# Neural-network predictions for real and hypothetical materials (not simulated directly)

At the ML-r²SCAN+rVV10 level, fcc Rh (100) on an orthorhombic SrHfO3 (001) substrate (remark: this method failed a lab check) shows a work of separation (WoS) of 1.87 J/m^2.
At the ML-r²SCAN+rVV10 level, amorphous (SiO₂)₀.₇₇₃(Al₂O₃)₀.₁₄₁(La₂O₃)₀.₀₈₆ (remark: a learned potential made the glass) shows a formation energy per atom of -3.14 eV/atom.
At the ML-r2SCAN meta-GGA level, MnRe12Mo3C4 (P63mc) shows a G-modulus of 179 GPa.
At the ML-r2SCAN meta-GGA level, MgSe (P63mc) shows a formation energy per atom of -1.46 eV/atom.
At the ML-r²SCAN with HSE06 band edges level, the point defect V_Ga in ordered Sc0.25Ga0.75N (Cm) (remark: further charges may be stable) shows a transition level ε(0/−1) measured from the VBM of 1.65 eV.
At the ML-r2SCAN meta-GGA level, Ba2GdNbO6 (I4/m) shows a formation energy per atom of -3.36 eV/atom.
At the ML-DD-RSH-CAM level, the point defect Ge_i in ordered Si0.5Ge0.5O2 (Cmmm) (remark: further charges may be stable) shows a transition level ε(+1/0) measured from the VBM of 5.55 eV.
According to ML-RPBE, the (112) surface of DyCu2Al5 (Immm) has an adsorption energy of NH2 calculated with the RPBE functional of -0.61 eV.
At the ML-r2SCAN meta-GGA level, Mn2Nb2GaAsIr5Pt (Pm) shows a formation energy per atom of -0.56 eV/atom.
According to ML-r²SCAN with HSE06 band edges, the point defect Sn_Bi in Sr2BiScO6 (P21/c) (in the growth that favours it most) (remark: further charges may be stable) has an E_form (E_F at midgap) of 0.24 eV.
At the ML-r²SCAN+rVV10 level, a-Ge5S66Te29 (remark: a learned potential made the glass) shows a formation energy per atom of 0.08 eV/atom.
At the ML-optB86b-vdW level, AsS2 (C2) shows a predicted E_gap of 1.38 eV.